# A fitted model's guesses for real and hypothetical materials (not first-principles results)

We ran ML-r²SCAN+rVV10 on HfGeTe3 [Pnn2, #34] (300 K) and found that its κL (isotopically pure) is 2.37 W/(m·K).

We ran ML-r²SCAN+rVV10 on TlHg3Cd3GeSb3S12 [R3] (temperature: 300) and found that its isotropic average of the lattice thermal conductivity tensor at 300 K without isotopic disorder (phonon Boltzmann equation, r2SCAN meta-GGA) is 0.33 W/(m·K).

We ran ML-r²SCAN+rVV10 on FeKSeS [C2, #5] (temperature: 300) and found that its isotropic average of the lattice thermal conductivity tensor at 300 K without isotopic disorder (phonon Boltzmann equation, r2SCAN meta-GGA) is 1.06 W/(m·K).

When GeSe2O6 [P21/c, #14] (300 K) is calculated with ML-r²SCAN+U, the κL (isotopically pure) is 10.3 W/(m·K).